Surrogate-model predictions

We ran estimated r²SCAN+rVV10 on Pnma SrRuO₃(010)/Pm3̄m Ba₃SnO(110) and found that its separation work is 1.92 J m⁻².

We ran estimated r²SCAN+rVV10 on P6₃/mmc WS₂(0001)/R3̄ CrBr₃(0001) and found that its separation work is 0.24 J m⁻².

When P6₃/mmc Ru(101̄0)/P6₃mc CdSe(101̄0) is calculated with estimated r²SCAN+rVV10 (remark: this method failed a lab check: work of separation), the separation work is 2.06 J m⁻².

We ran estimated r²SCAN+rVV10 on P3̄m1 SrMg₂N₂(0001)/Fdd2 Ba₃P₄(010) and found that its separation work is 0.62 J m⁻².

When R-3 Y6WO12(10-11) on P-3m1 BaMg2Bi2(0001) is calculated with estimated r²SCAN+rVV10, the separation work is 1.78 J m⁻².

We ran estimated r²SCAN+rVV10 on P6₃/mmc Sm(0001)/I4/mcm Ni₂B(110) and found that its separation work is 3.93 J m⁻².

When R3̄c LaCuO₃(011̄2)/F4̄3m GaN(110) is calculated with estimated r²SCAN+rVV10 (remark: this method failed a lab check: work of separation), the separation work is 2.06 J m⁻².

When R3̄c Zr₃O(101̄1)/Pm3̄m ScRh₃(100) is calculated with estimated r²SCAN+rVV10, the separation work is 4.87 J m⁻².

We ran estimated r²SCAN+rVV10 on Pm3̄m HfRu(110)/Pm3̄m ScPd₃(110) and found that its separation work is 4.06 J m⁻².

We ran estimated r²SCAN+rVV10 on P2₁3 CoSi(110)/I4̄2m Cu₂CdSiTe₄(110) (remark: this method failed a lab check: work of separation) and found that its separation work is 1.42 J m⁻².

When Pm3̄m YAg(111)/P4₂/mnm TaO₂(100) is calculated with estimated r²SCAN+rVV10, the separation work is 1.66 J m⁻².

We ran estimated r²SCAN+rVV10 on a film of Pd(001) on SiO₂(100) (rutile type) (remark: this method failed a lab check: a work of adhesion's change between two substrates) and found that its ideal work of separation (W_sep) is 0.52 J m⁻².

When P3̄m1 CaCd₂P₂(101̄1)/Cmc2₁ K₂Se₃(110) is calculated with estimated r²SCAN+rVV10, the separation work is 0.56 J m⁻².

When Pm3̄m SrMg(111)/P4/mbm Nb₃B₂(100) is calculated with estimated r²SCAN+rVV10, the separation work is 2.48 J m⁻².

When I4/mmm Gd₂BiO₂(101)/Pnma Sr₃GeO(100) is calculated with estimated r²SCAN+rVV10 (remark: this method failed a lab check: work of separation), the separation work is 1.35 J m⁻².

When Im3̄m Fe(110)/Pm3̄n V₃Si(100) is calculated with estimated r²SCAN+rVV10, the separation work is 4.85 J m⁻².

We ran estimated r²SCAN+rVV10 on Fm3̄m NiSi₂(110)/Fdd2 Ag₂O₃(010) (remark: this method failed a lab check: work of separation) and found that its separation work is 6.65 J m⁻².

We ran estimated r²SCAN+rVV10 on P6₃/mmc VP(101̄0)/F4̄3m TmNiSb(100) (remark: this method failed a lab check: work of separation) and found that its separation work is 2.48 J m⁻².

We ran estimated r²SCAN+rVV10 on Pm3̄m TmIn₃(110)/P6̄m2 WN(101̄0) and found that its separation work is 1.84 J m⁻².

When P4/mmm NbRu(111) on C2/m Y2Si2O7(110) is calculated with estimated r²SCAN+rVV10 (remark: this method failed a lab check: work of separation), the separation work is 1.77 J m⁻².

When P6₃/mmc Hf₃Al₃C₅(0001)/P3̄m1 HfSe₂(0001) is calculated with estimated r²SCAN+rVV10 (remark: this method failed a lab check: work of separation), the separation work is 1.33 J m⁻².

We ran estimated r²SCAN+rVV10 on Pm3̄m ZrRh₃(111)/Fd3̄m HfMo₂(111) and found that its separation work is 5.41 J m⁻².

When R3̄m Y₂C(101̄4)/P6₃/mmc Mo₂GaC(0001) is calculated with estimated r²SCAN+rVV10, the separation work is 3.18 J m⁻².

We ran estimated r²SCAN+rVV10 on I4/mmm TiAl₃(101)/Pm3̄m SrTiO₃(100) (remark: this method failed a lab check: work of separation) and found that its separation work is 1.95 J m⁻².

We ran estimated r²SCAN+rVV10 on Im3̄m W(100)/Pm3̄m CsBr(110) (remark: this method failed a lab check: work of separation) and found that its separation work is 0.58 J m⁻².

When Fm3̄m Cu(100)/I4/mmm NbGa₃(001) is calculated with estimated r²SCAN+rVV10, the separation work is 2.94 J m⁻².

We ran estimated r²SCAN+rVV10 on a film of Be(0001) on caesium chloride-structured RuSi(110) (remark: this method has passed no lab check, and failed one on pairs that react) and found that its ideal work of separation (W_sep) is 3.18 J m⁻².

When Fm3̄m InTe(100)/Fm3̄m YSb(100) is calculated with estimated r²SCAN+rVV10, the separation work is 0.97 J m⁻².

We ran estimated r²SCAN+rVV10 on I4/mcm Ta2Ni(110) on R-3c Zr3O(0001) and found that its separation work is 4.55 J m⁻².

We ran estimated r²SCAN+rVV10 on Au(111) on TiAl-ended Ti3AlN(111) (antiperovskite structure) (remark: this method has passed no lab check, and failed one on pairs that react) and found that its ideal work of separation (W_sep) is 3.32 J m⁻².

When Ccce AuSn₄(010)/P3̄m1 Ta₂C(101̄0) is calculated with estimated r²SCAN+rVV10, the separation work is 3.06 J m⁻².

We ran estimated r²SCAN+rVV10 on Pm-3n V3Si(110) on P212121 Rb2S5(001) (remark: this method failed a lab check: work of separation) and found that its separation work is 4.14 J m⁻².